# ML estimates for known or invented materials

| formula | theory | remark | result |
|---|---|---|---|
| a-YSiAlOxNy (Y:Si:Al = 58:23:19, O:N = 62:38) | ML-r2SCAN meta-GGA | a learned potential made the glass | estimated bandgap energy with band tails included 3.1 eV |
| a-Sr₀.₅Si₀.₃₄Ti₀.₁₆O₁.₅ | ML-HSE06 hybrid DFT | a learned potential made the glass | estimated bandgap energy with band tails included 4.8 eV |
| a-As₂₇Ge₂₀Se₁₀Si₁₉Te₂₄ | ML-HSE06 hybrid DFT | a learned potential made the glass | estimated band gap (tail states excluded) 1.6 eV |
| a-Ta₀.₅₆Ge₀.₄₄O₂.₂₈ | ML-HSE06 hybrid DFT | a learned potential made the glass | estimated bandgap energy with band tails included 4.8 eV |